Calculated results with some random noise added

## α-quartz SiO2, Sn substituting for Si and the F-on-O substitution side by side
approximate HSE06 results
binding energy associated with F_O(+1) + Sn_Si(0) → F_O–Sn_Si(+1): 0.62 eV

## silicon, Sb in place of one Si atom next to a Sn_Si substitution
approximate HSE06 results
binding energy of the pair in charge state +1: 0.13 eV

## 4H-SiC, complex of B on the C site and B in place of one C atom
approximate HSE06 results
fixed-charge binding energy for B_C(0) + B_C(0) → B_C–B_C(0): 0.89 eV